Estimates, from a fitted model

# ML-estimated Young modulus [GPa]; ML-estimated thermal conductivity λ [W/(m K)]
Y0.5In1.5O3, 171 8.3
Cr0.89In0.11, 220 8.0
ClV2, 90 5.8
CoNbTaTiZrC5, 395 15.2
Sc0.9Hf0.1N, 400 16.7
ZrC0.119N0.77O0.021, 375 40.2
Ba2NbN3, 84 2.38
Ti0.95V0.05C, 457 34.8
PGa2, 100 8.3
TeSe2, 36.8 1.59
LaO, 167 42.8
Ca4.11Tb0.89Ge4, 86 2.85
Mg5Y5Fe4Au12N6, 141 6.5
Nb11.84Co1.16, 134 26.1
Ti0.6Nb0.4C, 499 37.6
Ce0.7Mn0.3, 40.8 1.39